formula & method & remark & electron barrier [eV] \\
\hline
monolayer GaSe on Sb(0001) & ML-r2SCAN+rVV10 with HSE06 band edges & this method failed a lab check & 0.80 \\
TaC(100)/ML SnS$_2$ junction & ML-r2SCAN+rVV10 with HSE06 band edges & this method failed a lab check & 0.14 \\
Ir(111)/ML ZrS$_2$ junction & ML-r2SCAN+rVV10 with HSE06 band edges & this method failed a lab check & 0.67 \\
NiSi$_2$(111)/ML InSe junction & ML-r2SCAN+rVV10 with HSE06 band edges & this method failed a lab check & 0.48 \\
RhTe$_2$/ML Bi$_2$Se$_3$ junction & ML-r2SCAN+rVV10 with HSE06 band edges & this method failed a lab check & -0.38 \\
NbN(100)/ML PtS$_2$ junction & ML-r2SCAN+rVV10 with HSE06 band edges & this method failed a lab check & 0.89 \\
NiTe$_2$/ML MoSSe (S side down) junction & ML-r2SCAN+rVV10 with HSE06 band edges & this method failed a lab check & 0.40 \\
monolayer PdSe2 on Al(111) & ML-r2SCAN+rVV10 with HSE06 band edges & this method failed a lab check & 0.93 \\
monolayer WS2 on Fe(100) & ML-r2SCAN+rVV10 with HSE06 band edges & this method failed a lab check & 0.49 \\
TiN(110)/ML PdS$_2$ junction & ML-r2SCAN+rVV10 with HSE06 band edges & this method failed a lab check & 0.86 \\
VN(100)/ML MoSSe (Se side down) junction & ML-r2SCAN+rVV10 with HSE06 band edges & this method failed a lab check & 0.45 \\
TiN(110)/ML SnSe junction & ML-r2SCAN+rVV10 with HSE06 band edges & this method failed a lab check & 0.80 \\